Note: every value here is a machine-learned estimate of the named method's result; none was calculated or measured. Some random noise has been added.

At the estimated HSE06 level, the pair dissociation energy (energy needed to split the neutral pair into isolated neutral defects) for the W_i defect and W at an interstitial site on neighbouring sites in bulk 2H-WSe2 is about 1.4 eV.
Result for B at a site normally held by Ti directly beside the Ti interstitial in SrTiO3 (I4/mcm), estimated HSE06 level, binding energy (neutral pair relative to its separate neutral parts, positive if bound): 5.3 eV.
Property: pair dissociation energy (energy needed to split the neutral pair into isolated neutral defects); system: a single Te atom replacing Se paired with one Al atom adsorbed on the sheet at nearest-neighbour distance in monolayer MoSe2; estimated HSE06 value: 0.6 eV.
In the case of MoS2 (P63/mmc) containing substitutional B on the Mo site and one F atom in an interstitial position as nearest neighbours (remark: all defects neutral), the defect-defect binding energy from estimated HSE06 is 1.69 eV.
The pair binding energy (neutral charge states, negative if unbound) obtained with estimated HSE06 for Ta on the B sublattice and one vanadium atom in an interstitial position on neighbouring sites in zinc-blende BAs is 0.75 eV.
The value we adopt for the estimated HSE06 defect binding energy (pair and separate parts all uncharged, positive means bound) of the nearest-neighbour configuration of H substituting for O and Ca at a site normally held by Si in ZrSiO4 (I41/amd) is 2.7 eV.
The predicted defect-pair binding energy for Ag occupying one In site adjacent to S on the As sublattice in In0.5Ga0.5As, with In and Ga in alternate (001) planes (the real alloy is mostly random) (remark: all defects neutral), using estimated HSE06, is 0.9 eV.
